1. full-Heusler ScNi2In: ML-r2SCAN phonon-limited resistivity at 300 K 13.9 μΩ cm
2. tetragonal Sn1 Ti2 V2 W2 (I4/mmm, no. 139): ML-r2SCAN phonon-limited resistivity at 300 K 59 μΩ cm
3. ZrTi2N3 (Immm): ML-PBEsol+SOC phonon-limited resistivity at 300 K 19.4 μΩ cm
4. SrAl5 (P6/mmm): ML-r2SCAN phonon-limited resistivity at 300 K 13.8 μΩ cm
5. tetragonal P1 Sb3 Ti5 (P4/mmm, no. 123): ML-r2SCAN phonon-limited resistivity at 300 K 84 μΩ cm
6. CrMn2Se4 (Fmmm): ML-PBEsol phonon-limited resistivity at 300 K 94 μΩ cm
7. rhombohedral Ni3 Zn1 (R-3, no. 148): ML-r2SCAN phonon-limited resistivity at 300 K 6.6 μΩ cm
8. orthorhombic manganese monogermanide (Pnma, no. 62): ML-r2SCAN phonon-limited resistivity at 300 K 40.8 μΩ cm
9. HfTa3C4 (Pm-3m): ML-r2SCAN phonon-limited resistivity at 300 K 18.9 μΩ cm
10. orthorhombic B1 La2 N6 Zn8 (Imm2, no. 44): ML-r2SCAN phonon-limited resistivity at 300 K 44.4 μΩ cm
11. tetragonal Be3 Fe1 Ta4 Zn1 (I4/mcm, no. 140): ML-r2SCAN phonon-limited resistivity at 300 K 60 μΩ cm
12. Sr6Sc6In6Pd5 (P-1): ML-r2SCAN phonon-limited resistivity at 300 K 130 μΩ cm
13. orthorhombic N5 Os4 Pt5 Sc5 Ti6 (Cmcm, no. 63): ML-r2SCAN phonon-limited resistivity at 300 K 59 μΩ cm
14. rhombohedral B20 Mn6 Nb9 (R-3c, no. 167): ML-r2SCAN phonon-limited resistivity at 300 K 40.0 μΩ cm
15. rhombohedral Gd1 O2 Rh1 (R-3m, no. 166): ML-PBEsol phonon-limited resistivity at 300 K 16.3 μΩ cm
16. orthorhombic Ca2 O3 Th1 (Immm, no. 71): ML-PBEsol phonon-limited resistivity at 300 K 25.5 μΩ cm
17. Ta5Nb4Ru (P4/mmm): ML-r2SCAN phonon-limited resistivity at 300 K 17.1 μΩ cm
18. tetragonal Ir20 Mg1 Ta3 (P4/mmm, no. 123): ML-r2SCAN phonon-limited resistivity at 300 K 16.6 μΩ cm
19. trigonal Cd2 Ni3 P1 Rh1 (P31m, no. 157): ML-r2SCAN phonon-limited resistivity at 300 K 19.2 μΩ cm
20. tetragonal C2 La2 Sr1 (I4/mmm, no. 139): ML-r2SCAN phonon-limited resistivity at 300 K 88 μΩ cm
21. monoclinic Co1 Ir1 S4 (P21/c, no. 14): ML-PBEsol phonon-limited resistivity at 300 K 74 μΩ cm
22. LaSi7OsRh7 (Pnma): ML-PBEsol phonon-limited resistivity at 300 K 35.8 μΩ cm
23. DyPd3S4 (Pm-3n): ML-r2SCAN phonon-limited resistivity at 300 K 98 μΩ cm
24. monoclinic Bi1 Rh3 Te5 (P2/m, no. 10): ML-PBEsol phonon-limited resistivity at 300 K 50 μΩ cm